SrPdIrSi (R3m) by ML-r2SCAN meta-GGA -> bulk modulus K 97 GPa
K-Au-Tl compound KAu3Tl4 (Cmc2_1) by ML-r2SCAN meta-GGA -> formation energy per atom -0.17 eV per atom
GaP0.0625As0.9375/AlP heterojunction, coherently strained to (001)-oriented Si0.95Ge0.05 by ML-HSE06 + SOC (remark: this method failed a lab check) -> conduction-band edge of AlP above that of GaAs0.9375P0.0625 -0.46 eV
hafnium (Hf) (P6_3/mmc), dilute Cu impurity by ML-r2SCAN meta-GGA -> enthalpy of solution from the pure element 0.66 eV
InAs3Se6 (P21/m) by ML-r2SCAN and r2SCAN+rVV10 -> ε(0) 39.5
HfN on InAlAs2(001) by ML-r2SCAN meta-GGA -> interface energy 1.05 J m-2
amorphous Si38Hf31Fe31 oxide by ML-r2SCAN meta-GGA (remark: a learned potential made the glass) -> ε(0) 10.0
lanthanum digermanide (LaGe2) (P4_332) by ML-r2SCAN meta-GGA -> formation energy per atom -0.70 eV per atom
Ta-Ir-Rh compound TaIr5Rh4 (P4/mmm) by ML-r2SCAN meta-GGA -> bulk modulus K 328 GPa
Np2Pa2Al2GeS11 (P-1), antisite aluminum on the germanium sublattice by ML-r2SCAN with HSE06 band edges (remark: further charges may be stable) -> (0/−) level relative to the valence band maximum 1.45 eV
CdP2PtPb3O11 (C2/m) by ML-r2SCAN meta-GGA (remark: without LO-TO splitting) -> maximum zone-center phonon frequency (no LO-TO splitting) 1066 cm-1
barium platinum nickel arsenide Ba2PtNi2As3 (P-6m2) by ML-r2SCAN meta-GGA -> predicted band gap 0.00 eV
Rb3Ba2Cr2O8(AsO4) (P-1) by ML-r2SCAN0 -> predicted band gap 5.56 eV
Ba-Mg-Au compound BaMg2Au (Cmcm) by ML-r2SCAN meta-GGA -> room-temperature resistivity 32.4 uOhm cm
CsCl·2H2O (Pmc2_1) by ML-r2SCAN+rVV10 -> predicted band gap 5.57 eV
non-crystalline Bi0.51Ti0.36Hf0.13O1.745 by ML-r2SCAN with HSE06's shift (remark: a learned potential made the glass; this method failed a lab check) -> predicted Tauc gap energy E_T 3.63 eV
non-crystalline As18S14Se43Te25 by ML-r2SCAN+rVV10 (remark: a learned potential made the glass) -> Young modulus 15.4 GPa
monolayer TiS3 on Os(0001) by ML-r2SCAN+rVV10 with HSE06 band edges (remark: this method failed a lab check) -> n-SBH 0.05 eV
HfGa3 on CdSe(0001) by ML-r2SCAN meta-GGA -> interface energy 0.43 J m-2
Cu-Au-In compound Cu6AuIn (P-6m2) by ML-r2SCAN meta-GGA -> shear modulus G 41.1 GPa
AlP0.4375As0.5625/GaP0.6875As0.3125 heterojunction, coherently strained to (001)-oriented GaAs0.6P0.4 by ML-HSE06 + SOC (remark: this method failed a lab check) -> valence-band edge of AlAs0.5625P0.4375 above that of GaAs0.3125P0.6875 -0.51 eV
film of Hf3Rh5 on AlN (0001) by ML-r2SCAN with HSE06 band edges (remark: this method failed a lab check) -> n-SBH 2.80 eV
lanthanum gallium oxide La2Ga4O9 (Pbam), substitutional chlorine impurity at the oxygen site by ML-HSE06 hybrid DFT (remark: further charges may be stable) -> (+/0) level relative to the valence band maximum 4.64 eV
Ta (110) coating on corundum-structured In2O3 (01−12) by ML-r2SCAN+rVV10 (remark: this method failed a lab check) -> reversible work per unit area to separate the interface into two free surfaces 3.61 J m-2
SrSc3MgGaO8 (Amm2) by ML-r2SCAN meta-GGA -> high-frequency dielectric constant 3.99
Fe3S4 (I4/mmm), (110) surface by ML-RPBE -> E_ads(C) from RPBE 3.57 eV
Sc-Ni compound ScNi2 (Fd-3m), Ni–Sc antisite pair, charge: 0 by ML-r2SCAN meta-GGA -> total energy change on exchanging the positions of two nearby atoms 1.97 eV
InAs/In0.375Al0.625As0.9375Sb0.0625 on In0.375Ga0.625As(001) by ML-HSE06 + SOC (remark: this method failed a lab check) -> valence-band edge of InAs above that of In0.375Al0.625As0.9375Sb0.0625 0.38 eV
magnesium tin vanadium oxide MgSnV2O8 (P-1) by ML-r2SCAN+U -> ε(0) 11.6
Zr2GeO6 (C2/c), native germanium interstitial by ML-DD-RSH-CAM (remark: further charges may be stable) -> (0/−) level relative to the valence band maximum 5.40 eV
La3Mg3In3Ni4Ru3O22 (P2) by ML-r2SCAN meta-GGA -> ε(0) 18.9
rubidium mercury bromide RbHgBr3 (P3_121) by ML-r2SCAN and r2SCAN+rVV10 -> high-frequency dielectric constant 3.78